# Predictions of a model fitted to DFT for known or invented materials (not calculations)

SnSr2S4 [Ama2, No. 40], Cl_S
functional: ML-HSE06
remark: further charges may be stable
transition level above valence band (0/-1): 2.5 eV

AuNi3In5Zn9Se20 [P1, No. 1], Ca_Ni
functional: ML-DD-RSH-CAM
remark: further charges may be stable
transition level above valence band (0/-1): 1.7 eV

BaP3 [C2/m], Ge on P's site
functional: ML-DD-RSH-CAM
remark: further charges may be stable
transition level above valence band (0/-1): 0.4 eV

Y2GeAt2 [R-3m, No. 166], Va_Y
functional: ML-HSE06
remark: further charges may be stable
transition level above valence band (0/-1): 0.2 eV

tetragonal sodium tetrahydroborate [P42/nmc, No. 137], H_i
functional: ML-r2SCAN with HSE06 band edges
remark: further charges may be stable
transition level above valence band (0/-1): 4.6 eV

Au2O3 (digold trioxide) [Fdd2, No. 43], F_O
functional: ML-r2SCAN with HSE06 band edges
remark: further charges may be stable
transition level above valence band (0/-1): 2.0 eV

SrSeO3 (strontium selenite) [P21/m, No. 11], Li_Sr
functional: ML-DD-RSH-CAM
remark: further charges may be stable
transition level above valence band (0/-1): 1.6 eV

Sc2Se3 (scandium sesquiselenide) [C2/m, No. 12], Mg_Sc
functional: ML-r2SCAN with HSE06 band edges
remark: further charges may be stable
transition level above valence band (0/-1): 0.0 eV

Ga2SiS [I-42d], Mn on Ga's site
functional: ML-r2SCAN with HSE06 band edges
remark: further charges may be stable
transition level above valence band (0/-1): 1.1 eV

ordered Sc0.5In0.5N [P3m1, No. 156], Va_Sc
functional: ML-r2SCAN with HSE06 band edges
remark: further charges may be stable
transition level above valence band (0/-1): 0.9 eV

PdSrS2 [Cmcm, No. 63], Va_Sr
functional: ML-HSE06
remark: further charges may be stable
transition level above valence band (0/-1): 0.3 eV

PbS (lead sulphide) [Fm-3m, No. 225], Tl_Pb
functional: ML-r2SCAN+rVV10 with HSE06 band edges
remark: further charges may be stable
transition level above valence band (0/-1): 0.0 eV